## Pb₂Pd(SeO₃)₂Cl₂ (space group P2₁/c)
ML-DFT (r2SCAN) results
hole effective mass mp*: 3.17 m₀

## a-Si-Al-Y-Ta-O-N (cation ratio Si:Al:Y:Ta = 60:23:13:4, N/(N+O) = 0.06)
ML-hybrid DFT (HSE06) results
remark: a learned potential made the glass
estimated bandgap with tail states: 5.05 eV

## B₂O₃ (space group C2/m), boron-on-oxygen antisite (B_O), in the growth that favours it most
ML-r2SCAN+rVV10 with HSE06 band edges results
remark: further charges may be stable
formation energy with the Fermi level at midgap: 4.37 eV

## Fe–Co–Hf amorphous alloy (36 at.% Fe, 36 at.% Co and 28 at.% Hf)
ML-DFT (r2SCAN) results
remark: a learned potential made the glass
volumetric mass density: 10.85 g cm⁻³

## LiPaUO6 (space group P321), Pa migration by the vacancy mechanism, charge: 2, path: the easiest
ML-r2SCAN+U on a learned potential's paths results
migration barrier: 2.78 eV

## LaHo₃(OH)₁₂ (space group P6̄)
ML-hybrid DFT (HSE06) results
optical dielectric constant: 2.98

## NiPd₂Zn (space group P4/mmm)
ML-DFT (r2SCAN) results
formation energy: -0.26 eV per atom

## cubic Ca₂Ta₂O₇ (110) on cubic GaAs (110)
ML-r2SCAN+rVV10 results
remark: this method failed a lab check
separation work: 0.55 J/m2

## Zn₂NiTa₂O₈ (space group C2/c), (201̄) facet
ML-r2SCAN+U results
surface energy γ: 1.08 J/m2

## cubic MgS (100) deposited on tetragonal ZnF₂ (110)
ML-r2SCAN+rVV10 with HSE06 band edges results
valence band offset (MgS relative to ZnF₂): 3.56 eV

## amorphous Al52As41Ta7 oxynitride with 29% N
ML-DFT (r2SCAN) results
remark: a learned potential made the glass
estimated bandgap with tail states: 2.78 eV

## Y₃Zn₄Sn₂ (space group C2/m)
ML-DFT (r2SCAN) results
intraband plasma frequency: 3.34 eV